Approximate values: calculated results with some random noise added.

With the approximate DFT (r2SCAN) functional, the unrelaxed work of separation for crystalline TaTiN2 on amorphous Al2O3 with 4.5 O/nm² between them (remark: a learned potential made the glass) works out to about 3.94 J/m².
Density functional theory with approximate r²SCAN+rVV10 puts the unrelaxed work of separation for 1L PdS2 contacted by PtTe2 at about 0.42 J/m².
The value we adopt for the approximate DFT (r2SCAN) unrelaxed work of separation of an IrMo electrode on a-SiO2 (remark: a learned potential made the glass) is about 1.16 J/m².
With approximate DFT (r2SCAN), the unrelaxed work of separation for a largely disordered Zr3Au electrode on a-HfO2, with 7 interfacial O atoms per nm² (remark: a learned potential made the glass) is 3.67 J/m².
The approximate DFT (r2SCAN) data give the unrelaxed work of separation for a crystalline Ru electrode on a-ZrO2, with 4.5 interfacial O atoms per nm² (remark: a learned potential made the glass) as 2.10 J/m².
